Values estimated by a neural network (not first-principles results):

FeLa2Se4 (Fd-3m), absolute temperature 300 K
functional: ML-DFT-r2SCAN
thermal diffusivity due to phonons: 1.40 mm²/s

K4O5Te (P-1), absolute temperature 300 K
functional: ML-r2SCAN+U
thermal diffusivity due to phonons: 0.65 mm²/s

BaMgPF (P4/nmm), at 300 K
functional: ML-DFT-r2SCAN
thermal diffusivity due to phonons: 3.31 mm²/s

CsErSe2 (P3), at 300 K
functional: ML-r2SCAN+rVV10
thermal diffusivity due to phonons: 1.61 mm²/s

CrV2AlO6 (R3), at 300 K
functional: ML-r2SCAN+U
thermal diffusivity due to phonons: 6.4 mm²/s

F16Pd2Ti3 (Fdd2), absolute temperature 300 K
functional: ML-DFT-r2SCAN
thermal diffusivity due to phonons: 0.62 mm²/s

Ba3OP2 (Pbam), absolute temperature 300 K
functional: ML-r2SCAN+rVV10
thermal diffusivity due to phonons: 0.94 mm²/s

CaMnO6Si2 (C2/c), absolute temperature 300 K
functional: ML-r2SCAN+U
thermal diffusivity due to phonons: 2.06 mm²/s